Properties predicted by machine learning:

[ML-DFT (r2SCAN)] Na8PdO6 [R-3]: average LTC at 300 K excluding isotope scattering, from r2SCAN Boltzmann transport calculations = 3.6 W m-1 K-1
[ML-r2SCAN+U] Ca₅Fe₅O₁₃ [#83], at 300 K: κ_lat without phonon-isotope scattering = 2.96 W m-1 K-1
[ML-DFT (r2SCAN)] UO₂(SO₄) [#8]: average LTC at 300 K excluding isotope scattering, from r2SCAN Boltzmann transport calculations = 1.45 W m-1 K-1
[ML-DFT (r2SCAN)] Ba12GaSi3S20 [Pm], at 300 K: κ_lat without phonon-isotope scattering = 0.72 W m-1 K-1
[ML-r2SCAN+rVV10] BiSb₇Te₁₂ [#12], temperature: 300: average LTC at 300 K excluding isotope scattering, from r2SCAN Boltzmann transport calculations = 1.16 W m-1 K-1
[ML-DFT (r2SCAN)] Ag₂GaAlS₄ [#82], at 300 K: κ_lat without phonon-isotope scattering = 0.94 W m-1 K-1
[ML-r2SCAN+U] CoSeO₃·H₂O [#14], at 300 K: κ_lat without phonon-isotope scattering = 3.10 W m-1 K-1
[ML-DFT (r2SCAN)] MgZrN₂ [#122], temperature: 300: average LTC at 300 K excluding isotope scattering, from r2SCAN Boltzmann transport calculations = 42 W m-1 K-1
[ML-DFT (r2SCAN)] Gd₇Ti₅O₂₀ [#1], at 300 K: κ_lat without phonon-isotope scattering = 3.6 W m-1 K-1
[ML-r2SCAN+rVV10] YScSe₃ [#71], at 300 K: κ_lat without phonon-isotope scattering = 4.4 W m-1 K-1
[ML-r2SCAN+U] SrCo₂(AsO₄)₂ [#2], at 300 K: κ_lat without phonon-isotope scattering = 1.71 W m-1 K-1
[ML-DFT (r2SCAN)] Na₃Sc(BO₃)₂ [#14], at 300 K: κ_lat without phonon-isotope scattering = 1.55 W m-1 K-1
[ML-DFT (r2SCAN)] Sr4Ni3O10 [Cmce], at 300 K: κ_lat without phonon-isotope scattering = 2.15 W m-1 K-1
[ML-DFT (r2SCAN)] Sr₂AlTaO₆ [#225], temperature: 300: average LTC at 300 K excluding isotope scattering, from r2SCAN Boltzmann transport calculations = 9.4 W m-1 K-1
[ML-DFT (r2SCAN)] Rb₃Lu₄ScH₆O₁₂ [#160], at 300 K: κ_lat without phonon-isotope scattering = 2.95 W m-1 K-1
[ML-r2SCAN+rVV10] CaSnSe₄ [#205]: average LTC at 300 K excluding isotope scattering, from r2SCAN Boltzmann transport calculations = 0.97 W m-1 K-1